Formula; Space group; Functional; Result
triclinic La₁₁Nb₃O₂₄; P1; ML-DFT-HSE06; optical dielectric constant 4.10
Sr2SmGaO5; Fmmm; ML-DFT-HSE06; optical dielectric constant 3.61
trigonal C₆H₁₅BrN₃NaO₃; P31c; ML-DFT-HSE06; optical dielectric constant 2.47
orthorhombic Ti₄Cr₃Si₂Mo₃O₂₄; Pnma; ML-r²SCAN and HSE06; optical dielectric constant 4.65
rhombohedral YBiSb₂Ru₂O₁₂; R-3; ML-DFT-HSE06; optical dielectric constant 5.56
K3PaSn2S6; C2/m; ML-r²SCAN and r²SCAN+rVV10; optical dielectric constant 6.17
ferroelectric KDP (potassium dihydrogen phosphate); -; ML-DFT-r2SCAN; optical dielectric constant 2.24
orthorhombic Rb₂PdTe₂; Immm; ML-r²SCAN and r²SCAN+rVV10; optical dielectric constant 6.72
tetragonal CsLaSi(CN₂)₄; I-4; ML-DFT-HSE06; optical dielectric constant 2.99
monoclinic KGa₂VO₆; C2/c; ML-DFT-HSE06; optical dielectric constant 2.89
cubic BST50 (BaSrTi₂O₆); Fm-3m; ML-r²SCANh; optical dielectric constant 5.54
monoclinic La₁₇Bi₆ScO₃₆; Cm; ML-DFT-HSE06; optical dielectric constant 4.09
monoclinic Sr₃PuO₆; C2/m; ML-DFT-HSE06; optical dielectric constant 3.74
HgAl2S4; R-3m; ML-DFT-HSE06; optical dielectric constant 5.28
cubic ordered NaBr₀.₇₅Cl₀.₂₅; Pm-3m; ML-r²SCAN+rVV10 and HSE06; optical dielectric constant 2.68
monoclinic Ca₂MoO₅; C2; ML-DFT-HSE06; optical dielectric constant 3.29
La3Cu3Bi4; I-43d; ML-r²SCAN and r²SCAN+rVV10; optical dielectric constant 26.4
monoclinic AuAsOSe; P2₁; ML-DFT-r2SCAN; r2SCAN high-frequency relative permittivity 5.57
YAl3N4; Cm; ML-r²SCANh; optical dielectric constant 4.78
tetragonal lithium oxide (Li₂O); P4/nmm; ML-DFT-HSE06; optical dielectric constant 2.74
monoclinic bismuth tungstate (Bi₂WO₆); P2₁/c; ML-r²SCANh; optical dielectric constant 5.26
trigonal Li₂In₄Si₃Se₁₂S₆; P3; ML-r²SCAN and r²SCAN+rVV10; optical dielectric constant 5.79
rhombohedral rubidium hexahydroxostannate (Rb₂Sn(OH)₆); R-3; ML-DFT-HSE06; optical dielectric constant 2.52
rhombohedral barium cuprate (BaCuO₂); R3m; ML-DFT-HSE06; optical dielectric constant 4.18
cubic Sr₃Al₂Ge₃O₁₂; Ia-3d; ML-DFT-HSE06; optical dielectric constant 3.23
triclinic CdBe₃In₄Hf₄N₁₂; P1; ML-DFT-r2SCAN; r2SCAN high-frequency relative permittivity 6.71
trigonal InB₃S₄ClF₃; P3m1; ML-DFT-HSE06; optical dielectric constant 3.64
triclinic In₂W₂O₉; P-1; ML-r²SCAN and HSE06; optical dielectric constant 4.33
rhombohedral Cr₄O₉; R-3c; ML-DFT-r2SCAN; r2SCAN high-frequency relative permittivity 6.32
monoclinic Bi₂AlO₅; P2₁; ML-B3LYP; optical dielectric constant 4.97
hexagonal Rb₆HgSe₄; P6₃mc; ML-DFT-HSE06; optical dielectric constant 3.81
monoclinic Cs₂Rb₄Ge₃Se₃S₃O₃; C2/m; ML-DFT-r2SCAN; r2SCAN high-frequency relative permittivity 3.26